According to ML-HSE06 hybrid DFT, orthorhombic CaGaInO4 in Pnma has a predicted Eg of 4.0 eV.
At the ML-HSE06 hybrid DFT level, trigonal Al2Cr4O9 in P-3c1 shows an optical dielectric constant of 4.4.